These calculated values have been blurred a little, so none is exact

A nearest-neighbor pair of B on the Si site and B at a Si site in β-Si3N4 was studied in approximate HSE06 (remark: the host may rearrange around B_Si–B_Si(+1); the host may rearrange around B_Si–B_Si(0)), where its transition level for +1/0 relative to the VBM equals 0.78 eV. Within approximate HSE06, a vacancy on the F site beside La on the Ca site in fluorite CaF2 (remark: La_Ca–v_F(+2) is lower with its parts further apart) is found to have a position of the +2/+1 level above the VBM of 6.5 eV.